| formula | symmetry | case | functional | remark | result |
|---|---|---|---|---|---|
| amorphous 47.9SiO₂–19.8Sc₂O₃–32.3TiO₂ (mol%) | - | - | ML-r²SCAN | a learned potential made the glass | predicted band gap E_g including band-tail states 3.27 eV |
| amorphous Ge62Ti38 oxide | - | - | ML-r2SCAN+rVV10 | a learned potential made the glass | formation energy per atom (E_form) -2.30 eV per atom |
| YSBr | F4̄3m, No. 216 | - | ML-r²SCAN | - | low-frequency dielectric constant 9.3 |
| HgCdTe₂ (001) [zincblende (100)]/TmNiSb (110), lattice match 2 | - | - | ML-r2SCAN+rVV10 with HSE06 band edges | 4f levels left out | E_v(HgCdTe₂) - E_v(TmNiSb) -0.75 eV |
| amorphous Ta37Zr26Ti23Th14 oxide | - | - | ML-r²SCAN | a learned potential made the glass | static dielectric constant 21.9 |
| Fe₆Ni₃Mn | P2₁/m, No. 11 | - | ML-r²SCAN | - | plasma frequency ω_p 4.94 eV |
| amorphous Sb75Ta25 oxynitride with 23% N | - | - | ML-r²SCAN | a learned potential made the glass | formation energy per atom (ΔE_f) -1.66 eV per atom |
| amorphous Sn72Si11Zn10Ga7 oxide | - | - | ML-r2SCAN+rVV10 | a learned potential made the glass | formation energy per atom (E_form) -1.86 eV per atom |
| LiCdHgBr5 | P21 | (001) surface | ML-r2SCAN+rVV10 | - | ionisation energy 7.32 eV |
| Cs4GeSe4 | P-43n | - | ML-r2SCAN+rVV10 | - | modulus of rigidity (G) 6.2 GPa |
| V₅Ge | Cmmm, No. 65 | paired Ge-on-V and V-on-Ge antisites, charge: 0 | ML-r²SCAN | - | formation energy of a pair of neighbouring anti-site defects 0.28 eV |
| MgO (100)/TaMoN (001) interface | - | - | ML-r2SCAN+rVV10 | this method failed a lab check | work of separation W_sep 1.59 J/m^2 |
| FrRbKAs | F4̄3m, No. 216 | point defect V_{Fr}, defect formation energy minimized over growth conditions | ML-r2SCAN+rVV10 with HSE06 band edges | further charges may be stable | ΔH_f (E_F = E_VBM + E_g/2) 0.25 eV |
| amorphous Hf₀.₇₃Al₀.₂₇O₀.₃₆₉N₀.₉₉₇ | - | - | ML-r2SCAN with HSE06's shift | a learned potential made the glass; this method failed a lab check | predicted Tauc band gap 3.10 eV |
| CuInO(AsO₄) | C2/c, No. 15 | - | ML-r²SCAN | - | modulus of rigidity (G) 44.1 GPa |
| La₃Ga₅O₁₂ | Ia3̄d, No. 230 | point defect Cᵢ | an ML model of the study of a defect (r2SCAN, against HSE06's band edges) | further charges may be stable | defect formation energy for a midgap Fermi level, minimized over the allowed atomic chemical potentials 3.29 eV |
| Na₆In₅Co₅O₁₈ | P6̄, No. 174 | - | ML-r2SCAN+rVV10 | - | predicted electronic band gap 1.61 eV |
| La₄Ti₃O₁₂ | I4/mcm, No. 140 | - | ML-r²SCAN | - | predicted electronic band gap 2.88 eV |
| I4/mmm Rb2HgO2(110) on Fd-3m ZnCr2O4(110) | - | - | ML-r2SCAN+rVV10 | this method failed a lab check | work of separation W_sep 1.12 J/m^2 |
| Ag₃ZnO₂ | P6₃/mmc, No. 194 | point defect V_{O} (q = 0), O-rich conditions | ML-r²SCAN | - | defect formation energy 1.44 eV |
| SOF2 | P21 | - | ML-r2SCAN and r2SCAN+rVV10 | - | high-frequency dielectric constant 2.27 |
| Ti | P6₃/mmc, No. 194 | isolated Ir impurity | ML-r²SCAN | - | heat of solution ΔH_sol from the pure element -1.36 eV |
| Mo(110) on Sr-ended SrHfO3(010) (orthorhombic perovskite structure) | - | - | ML-r2SCAN+rVV10 with HSE06 band edges | - | φ_Bn 1.75 eV |
| ThSiO₄ (110)/t-ZrO₂ (101), lattice match 2 | - | - | ML-r2SCAN+rVV10 with HSE06 band edges | - | E_v(ThSiO₄) - E_v(ZrO₂) -0.30 eV |